{"formula": "CsAuCl3(100) on TmTl(111), lattice match 3", "xc": "ML-r²SCAN+rVV10", "shortest interatomic distance across the interface [Å]": 2.46}
{"formula": "Fm-3m CaF2(110) on Fm-3m Cu(100), fit 2", "xc": "ML-r²SCAN+rVV10", "shortest interatomic distance across the interface [Å]": 2.22}